* MgWO4 [P2/c], hydrogen interstitial: an ML model of the study of a defect (r²SCAN, against HSE06's band edges) (remark: further charges may be stable) defect's formation energy in mid-gap, under the growth that favours it -0.13 eV
* amorphous Ti0.65Si0.23Ta0.12O2.06: an ML model of a learned potential density 4.11 g/cm³
* amorphous Ag20As64Sb16: ML-r²SCAN+rVV10 (remark: a learned potential made the glass) density 6.22 g/cm³
* GaNb3(PO4)6 [R3], interstitial oxygen: ML-r²SCAN with HSE06 band edges (remark: further charges may be stable) transition level above valence band (+1/0) 1.73 eV
* BaHoAgSe3 [Cmcm]: ML-r²SCAN+rVV10 bulk modulus 51.2 GPa
* Y7Th3In19Pt14(01-12) surface [R3m]: ML-r²SCAN surface energy 1.15 J/m2
* amorphous Mg0.69Pb0.31O: ML-r²SCAN+rVV10 (remark: a learned potential made the glass) density 5.47 g/cm³
* La2Ti3VO10 [C222]: ML-r²SCAN+U energy of formation -3.41 eV/atom